## monoclinic CaYCuTe3 [P21/m]
ML-r2SCAN+rVV10 results
remark: without LO-TO splitting
highest optical phonon frequency at Γ: 198 1/cm